Estimates, from a fitted model

As a reference point, Ba₃BN₃ (P4/mmm) has an ML-estimated lattice constant c of 0.948 nm.